Machine-learning estimates, not calculations

formula & space group & case & method & remark & result \\
\hline
diamond cubic silicon & Fd-3m, no. 227 & (Ga_Si–Se_Si) defect complex & estimated HSE06 & - & association energy for Ga_Si^- + Se_Si^2+ ⇌ (Ga_Si-Se_Si)^+ (positive = bound) 1.41 eV \\
InGaZnO4 & P2/m & Re on Ga's site next to interstitial Na, an ordered alloy & ML-estimated HSE06 & shallow levels aren't counted & transition level ε(3+/2+) measured from the VBM 1.95 eV \\
4H-SiC & P63mc & Ga on C's site next to a vacancy of Si & ML-HSE06 & - & association energy for Ga_C^- + Va_Si^2- ⇌ (Ga_C-Va_Si)^3- (positive = bound) 1.94 eV \\
monoclinic HfO2 & P21/c & Zr on Hf's site next to interstitial Na & estimated HSE06 & - & association energy for Zr_Hf^0 + Na_i^- ⇌ (Zr_Hf-Na_i)^- (positive = bound) 0.39 eV \\
ordered Hf0.5Zr0.5O2 & Pc, no. 7 & (La_Hf–Cr_i) defect complex, ordered alloy & ML-HSE06 & shallow levels aren't counted & transition level ε(3+/2+) measured down from the CBM 4.2 eV \\
monoclinic zirconia & - & diffusion of interstitial Ge, charge state -2 & ML-predicted r2SCAN & - & migration barrier 1.99 eV \\
bixbyite In2O3 & Ia-3 & Fe on In's site next to Ge on In's site & ML-estimated HSE06 & - & association energy for Fe_In^+ + Ge_In^+ ⇌ (Fe_In-Ge_In)^2+ (positive = bound) -0.21 eV \\
BN & F-43m & Y on B's site next to interstitial Cu & surrogate HSE06 & - & association energy for Y_B^0 + Cu_i^0 ⇌ (Y_B-Cu_i)^0 (positive = bound) 0.92 eV \\
α-quartz silica & - & diffusion of interstitial Cu, charge state -1 & estimated r2SCAN & - & migration barrier 0.21 eV \\
alpha-Al2O3 & R-3c & Zr on Al's site next to interstitial Cl & surrogate HSE06 & shallow levels aren't counted & transition level ε(+/0) measured from the VBM 3.69 eV \\
wurtzite GaN & P63mc & Ni on Ga's site next to a vacancy of N & ML-HSE06 & - & association energy for Fermi energy at the valence band edge (positive = bound) 1.11 eV \\
carbon (C) & Fd-3m, no. 227 & substitutional P neighboring interstitial vanadium & ML-HSE06 & - & association energy for P_C^+ + vanadium_i^2+ ⇌ (P_C-vanadium_i)^3+ (positive = bound) -1.71 eV \\
zincite (zinc oxide) & - & (As_Zn–Y_Zn) defect complex & surrogate HSE06 & shallow levels aren't counted & transition level ε(4+/3+) measured down from the CBM 1.8 eV \\
β-silicon nitride & P6_3/m, no. 176 & (Va_Si–Fe_i) defect complex & estimated HSE06 & - & association energy for Va_Si^4- + Fe_i^0 ⇌ (Va_Si-Fe_i)^4- (positive = bound) 2.04 eV \\
zinc-blende Si0.5Ge0.5 & F-43m, no. 216 & (As_Si–Cu_i) defect complex, ordered alloy & ML-predicted HSE06 & - & association energy for Fermi energy at the conduction band edge (positive = bound) 0.55 eV \\
hexagonal lanthanum oxide & - & (Cu_La–Fe_La) defect complex & ML-predicted HSE06 & shallow levels aren't counted & transition level ε(2−/3−) measured from the VBM 2.93 eV \\
ZB gallium arsenide & - & (Te_As–Mn_i) defect complex & surrogate HSE06 & - & association energy for Te_As^+ + Mn_i^0 + e⁻ ⇌ (Te_As-Mn_i)^0 (positive = bound) 0.08 eV \\
zinc-blende aluminum arsenide & - & (Si_As–Ni_i) defect complex & estimated HSE06 & - & association energy for Fermi energy at mid-gap (positive = bound) 0.23 eV \\
2H-molybdenum disulfide & - & (Ag_Mo–Si_S) defect complex & estimated HSE06 & shallow levels aren't counted & transition level ε(−/2−) measured from the VBM 1.04 eV \\
cubic Y2O3 & Ia-3 & P on O's site next to interstitial H & surrogate HSE06 & - & association energy for P_O^- + H_i^+ ⇌ (P_O-H_i)^0 (positive = bound) 1.53 eV \\
wurtzite aluminum nitride & P6_3mc, no. 186 & (Mn_Al–Va_Al) defect complex & ML-predicted HSE06 & shallow levels aren't counted & transition level ε(3−/4−) measured from the VBM 4.21 eV \\
GeO2 & P42/mnm & S migration by the vacancy mechanism, rutile, on O's site, paired with a vacancy of O, charge +2 & ML-estimated r2SCAN & - & migration barrier 2.72 eV \\
gallium antimonide-I & - & (N_Sb–Ti_Ga) defect complex & ML-estimated HSE06 & - & association energy for N_Sb^0 + Ti_Ga^+ + e⁻ ⇌ (N_Sb-Ti_Ga)^0 (positive = bound) 0.28 eV \\
wurtzite beryllium oxide & - & (Cl_O–C_i) defect complex & ML-HSE06 & shallow levels aren't counted & acceptor ionization energy (0/−) 5.34 eV \\